Surrogate-model predictions

bcc Nb(110) grown on cubic SnTe(100) / surrogate r²SCAN+rVV10 (remark: this method failed a lab check: work of separation) / work of separation: 2.69 J m-2
Zr(0001)/Ti-terminated Ti2SC(0001) stack / surrogate r²SCAN+rVV10 (remark: this method has passed no lab check, and failed one on pairs that react) / work of separation: 3.77 J m-2
tetragonal WSi2(001) grown on rhombohedral Bi2Te3(0001) / surrogate r²SCAN+rVV10 (remark: this method failed a lab check: work of separation) / work of separation: 0.66 J m-2
I41/a CaZnF4(001) on Pca21 ZrO2(100) / surrogate r²SCAN+rVV10 / work of separation: 2.15 J m-2
P-43m Cu3TaSe4(100) on P4/n SrBr2(001) / surrogate r²SCAN+rVV10 / work of separation: 0.42 J m-2
I41/amd Sn(100) on P63/mmc AuSn(0001) / surrogate r²SCAN+rVV10 / work of separation: 1.76 J m-2
C15 NdMg2(110) grown on L12 Ni3Si(110) / surrogate r²SCAN+rVV10 / work of separation: 3.69 J m-2
tetragonal Fe2B(001) grown on cubic ScAs(100) / surrogate r²SCAN+rVV10 / work of separation: 2.48 J m-2
L21 Co2MnAl(100) grown on tetragonal BaWO4(001) / surrogate r²SCAN+rVV10 (remark: this method failed a lab check: work of separation) / work of separation: 1.27 J m-2
bcc Mo(110) grown on trigonal CaIr2P2(0001) / surrogate r²SCAN+rVV10 (remark: this method failed a lab check: work of separation) / work of separation: 3.58 J m-2
I4/mcm Fe2B(211) on Pm-3m ErMg(100) / surrogate r²SCAN+rVV10 / work of separation: 3.29 J m-2
Pm-3m Ti3AlN(111) on Fd-3m C(111) / surrogate r²SCAN+rVV10 (remark: this method failed a lab check: work of separation) / work of separation: 6.21 J m-2